Surrogate-model predictions for known or invented materials (not first-principles results):

compound & functional & remark & electron barrier [eV] \\
\hline
LuSi–β-Ga₂O₃(001) interface & ML-r2SCAN with HSE06 band edges & this method failed a lab check & -0.12 \\
BaSi₆–AlGaN₂(0001) interface & ML-r2SCAN with HSE06 band edges & this method failed a lab check & 0.49 \\
PtBi–diamond(111) interface & ML-r2SCAN with HSE06 band edges & this method failed a lab check & 4.14 \\
Y₂Au–Ga₂AsP(001) interface & ML-r2SCAN with HSE06 band edges & this method failed a lab check & 0.64 \\
TiNi₂Ga–c-BN(001) interface & ML-r2SCAN with HSE06 band edges & this method failed a lab check & 3.08 \\
Yb–Ge(111) interface & ML-r2SCAN with HSE06 band edges & this method failed a lab check & 0.41 \\
AuSn–Si(110) interface & ML-r2SCAN with HSE06 band edges & this method failed a lab check & 0.71 \\
VPd₃–InGaP₂(110) interface & ML-r2SCAN with HSE06 band edges & this method failed a lab check & 0.89 \\
Pt2Si on Ge(111) & ML-r2SCAN with HSE06 band edges & this method failed a lab check & 0.70 \\
CoGa₃–AlP(110) interface & ML-r2SCAN with HSE06 band edges & this method failed a lab check & 0.77 \\
Yb–β-Ga₂O₃(2̄01) interface & ML-r2SCAN with HSE06 band edges & this method failed a lab check & -0.28 \\
MoIr–BeTe(001) interface & ML-r2SCAN with HSE06 band edges & this method failed a lab check & 2.19 \\
Mo₂C–Si(111) interface & ML-r2SCAN with HSE06 band edges & this method failed a lab check & 0.47 \\
LaH₂–AlGaN₂(101̄0) interface & ML-r2SCAN with HSE06 band edges & this method failed a lab check & 1.65 \\
ReB₂–c-BN(110) interface & ML-r2SCAN with HSE06 band edges & this method failed a lab check & 2.98 \\
Mg₃La–4H-SiC(0001) interface & ML-r2SCAN with HSE06 band edges & this method failed a lab check & 1.09 \\